Estimates, from a fitted model

# ML-estimated enthalpy of formation [eV atom⁻¹]; ML-estimated highest optical mode frequency [THz]; ML-estimated total thermal conductivity [W/(m K)]; ML-estimated incompressibility [gigapascals]
HfAu3 -0.53 4.59 36.5 168
DyH3 -0.63 45.0 6.5 89
SnH4Sn3 0.15 45.3 11.7 21.6
Br6MoRb2 -1.35 7.66 0.71 13.7
CaY2O4 -3.74 18.8 2.91 121
Si3Ni2 -0.35 11.6 51 160
bromine trichloride -0.15 13.9 1.06 7.0
Ti5C4 -0.95 22.0 34.8 223
FeMoS4 -0.60 14.5 5.3 41.0
InRh2 -0.29 6.66 16.6 184
GeClF -1.52 14.0 1.28 15.6
dititanium carbide -0.76 20.5 35.3 158
Co2SO6 -1.34 37.7 5.5 77
Tb3PbI13 -1.28 4.81 0.417 13.6
Rb2NaCeCl6 -2.44 7.76 0.82 20.4
NbAl1.04Cu0.96 -0.34 11.9 16.3 161